# Output of a DFT surrogate for real and hypothetical materials (not first-principles results)

Crystal, Space group, System, Method, Remark, Result
Sr2VPt4Si3, "P1, no. 1", -, ML-r2SCAN meta-GGA, -, intraband plasma frequency 2.04 eV
a-Y0.58Bi0.42O1.5, -, -, ML-r²SCAN with HSE06's shift, a learned potential made the glass; this method failed a lab check, estimated Tauc-plot optical bandgap 3.41 eV
"a-SnAlOxNy (Sn:Al = 88:12, O:N = 51:49)", -, -, ML-r²SCAN with HSE06's shift, a learned potential made the glass; this method failed a lab check, estimated Tauc-plot optical bandgap 1.87 eV
Sr0.5Pb0.5HfO3/CaZr0.75Ti0.25O3 on PbHf0.75Sn0.25O3(001), -, -, an ML model of a dielectric-dependent hybrid + SOC, this method failed a lab check, valence-band edge of Sr0.5Pb0.5HfO3 above that of CaZr0.75Ti0.25O3 0.98 eV
crystalline Mg3Fe on amorphous ZrO2, -, -, ML-r2SCAN meta-GGA, a learned potential made the glass, unrelaxed W_sep 2.38 J/m2
AgTcH2Cl8, "P-1, no. 2", -, ML-HSE06 hybrid DFT, -, estimated energy gap 0.83 eV
CaGeN2(100) [I-42d]/SiS2(010) [Ibam] heterojunction, -, -, ML-r²SCAN+rVV10 with HSE06 band edges, -, valence-band edge of CaGeN2 above that of SiS2 1.33 eV
BaIn2VP, "I4mm, no. 107", -, ML-r2SCAN meta-GGA, -, modulus of elasticity in shear 27.8 GPa
Y3P2S, P-3m1, (01-13) surface, ML-r2SCAN meta-GGA, -, surface formation energy 0.97 J/m2
GdBiTe3, "R-3m, no. 166", -, ML-r²SCAN+rVV10, -, modulus of elasticity in shear 16.6 GPa
AlSb(001)/RhSb interface, -, -, ML-r2SCAN meta-GGA, -, areal energy density of the interface 0.39 J/m2
Ga5P3Te3, Pmm2, (010) surface, an ML model of the study of adsorption in HSE06+D4 (starting from r²SCAN's structures), -, O adsorption energy (HSE06+D4) 0.73 eV